Estimates for ideal, clean interfaces

At the ML-estimated r2SCAN+rVV10 level, an I4₁/amd TaBO₄(100)/Fm3̄m ThO₂(110) stack shows a work of separation of 1.2 J/m^2. According to ML-estimated r2SCAN+rVV10, a P3₁21 Se(101̄0)/Pnma LaBO₃(100) stack has a work of separation of 0.5 J/m^2. According to ML-estimated r2SCAN+rVV10, a Fm3̄m Cu(111)/Pm3̄m YbPd(110) stack has a work of separation of 2.6 J/m^2. At the ML-estimated r2SCAN+rVV10 level, a Fm3̄m Ag(100)/Pm3̄m SrTiO₃(110) stack (remark: this method failed a lab check: work of separation) shows a work of separation of 0.8 J/m^2. According to ML-estimated r2SCAN+rVV10, P4/nmm CaHI(001) on R-3m CuAlO2(01-12) has a work of separation of 0.3 J/m^2. At the ML-estimated r2SCAN+rVV10 level, a P2₁/m ZrTe₃(101̄)/I4/mmm Gd₂BiO₂(001) stack shows a work of separation of 2.4 J/m^2. At the ML-estimated r2SCAN+rVV10 level, a F4̄3m ZnSe(110)/F4̄3m GaP(100) stack shows a work of separation of 0.6 J/m^2. At the ML-estimated r2SCAN+rVV10 level, Pb(111) on top of MnP-structured PdSi(111) (remark: this method has passed no lab check, and failed one on pairs that react) shows a work of separation of 1.4 J/m^2. At the ML-estimated r2SCAN+rVV10 level, a P4/nmm LaCuOS(001)/P3̄m1 La₂O₂S(011̄1) stack shows a work of separation of 1.4 J/m^2. At the ML-estimated r2SCAN+rVV10 level, a Fm3̄m Pd(110)/P4/mmm FeNi(101) stack shows a work of separation of 3.8 J/m^2. At the ML-estimated r2SCAN+rVV10 level, a Fm3̄m CaSe(100)/Pa3̄ MgSe₂(100) stack shows a work of separation of 0.4 J/m^2. According to ML-estimated r2SCAN+rVV10, a Pm3̄m HfRu(100)/F4̄3m GaP(110) stack (remark: this method failed a lab check: work of separation) has a work of separation of 3.3 J/m^2. At the ML-estimated r2SCAN+rVV10 level, an I4/mcm Ni₂B(101)/C2/m In₂Ge₂O₇(010) stack (remark: this method failed a lab check: work of separation) shows a work of separation of 1.8 J/m^2. At the ML-estimated r2SCAN+rVV10 level, Be(0001) on top of rock salt-structured HfN(001) (remark: this method has passed no lab check, and failed one on pairs that react) shows a work of separation of 2.6 J/m^2. According to ML-estimated r2SCAN+rVV10, a P6₃mc AlN(101̄0)/R3̄m NaHF₂(011̄2) stack has a work of separation of 1.6 J/m^2. According to ML-estimated r2SCAN+rVV10, a Pm3̄m TmIn₃(100)/P6₃/mmc Pm(0001) stack has a work of separation of 2.4 J/m^2. At the ML-estimated r2SCAN+rVV10 level, a P3₁21 IrGe₄(101̄1)/Cmcm BaPd(111) stack shows a work of separation of 1.7 J/m^2. According to ML-estimated r2SCAN+rVV10, a P4/mmm FePt(001)/Fm3̄m Pd(110) stack has a work of separation of 4.8 J/m^2. According to ML-estimated r2SCAN+rVV10, a P4₂/nmc HfO₂(001)/I4̄2d SiO₂(001) stack has a work of separation of 3 J/m^2. At the ML-estimated r2SCAN+rVV10 level, an I4̄ ZnGa₂Se₄(100)/I4/mcm AgAuF₄(100) stack shows a work of separation of 1 J/m^2. At the ML-estimated r2SCAN+rVV10 level, I4/mmm TaNi2(110) on P42/mnm IrO2(110) shows a work of separation of 3.9 J/m^2. At the ML-estimated r2SCAN+rVV10 level, V(110) on top of tugarinovite-structured MoO₂(100) (remark: this method has passed no lab check, and failed one on pairs that react) shows a work of separation of 3.9 J/m^2. At the ML-estimated r2SCAN+rVV10 level, a P6₃/mmc Er(101̄0)/Cmc2₁ Gd₃GaO₆(110) stack (remark: this method failed a lab check: work of separation) shows a work of separation of 2.6 J/m^2. According to ML-estimated r2SCAN+rVV10, a Fm3̄m ScAs(100)/P4/nmm AcOCl(001) stack (remark: this method failed a lab check: work of separation) has a work of separation of 0.3 J/m^2. According to ML-estimated r2SCAN+rVV10, a R3̄m Ba₃V₂O₈(011̄2)/I4̄2d ZnGeAs₂(110) stack has a work of separation of 0.7 J/m^2. At the ML-estimated r2SCAN+rVV10 level, a Cmcm ZrGe₂(021)/Pm3̄m PrCd(100) stack shows a work of separation of 2.6 J/m^2. According to ML-estimated r2SCAN+rVV10, a Fm3̄m Rh(110)/P6₃/mmc NiSb(101̄1) stack has a work of separation of 3.8 J/m^2. At the ML-estimated r2SCAN+rVV10 level, Im-3m K(111) on P63/mmc Er(0001) shows a work of separation of 0.7 J/m^2. At the ML-estimated r2SCAN+rVV10 level, a P4/nmm ZrSiSe(001)/Pm3̄m LuMg(110) stack shows a work of separation of 1.6 J/m^2. According to ML-estimated r2SCAN+rVV10, I4/mmm Pa(101) on P63/mmc AgAlO2(11-20) (remark: this method failed a lab check: work of separation) has a work of separation of 3.6 J/m^2. According to ML-estimated r2SCAN+rVV10, a Pnma SrRuO₃(100)/P6₃/mmc La(0001) stack has a work of separation of 3.9 J/m^2. According to ML-estimated r2SCAN+rVV10, a R3̄m HgIn(101̄4)/Fd3̄m LaRh₂(111) stack has a work of separation of 2.4 J/m^2.